Estimates for ideal, clean interfaces

estimated r2SCAN+rVV10 run on TmMg(110)/Ca3SiO(001) (remark: this method failed a lab check: work of separation) finished: work of separation = 1.21 J/m²
estimated r2SCAN+rVV10 run on YPd3(100)/Cu2HgSiTe4(001) (remark: this method failed a lab check: work of separation) finished: work of separation = 1.73 J/m²
estimated r2SCAN+rVV10 run on P21/m V2O5(001) on Pnma LaYO3(001) finished: work of separation = 1.04 J/m²
estimated r2SCAN+rVV10 run on ZrS(001)/CaCd2P2(0001) (remark: this method failed a lab check: work of separation) finished: work of separation = 0.62 J/m²